BaTl<sub>3</sub> in #63 by ML-DFT-PBEsol -> predicted band gap E<sub>g</sub> 0.00 eV
InSe in R3m, As on Se's site by ML-r2SCAN+rVV10 with HSE06 band edges (remark: further charges may be stable) -> (0/-) level relative to the valence band maximum 0.07 eV
monolayer BiOI on WSi2(110) by ML-r2SCAN+rVV10 -> ideal work of separation (unrelaxed) 0.60 J/m²
Zn(AsO<sub>4</sub>)F in #33 by ML-r2SCAN+U+rVV10 -> ΔE<sub>f</sub> -1.47 eV atom⁻¹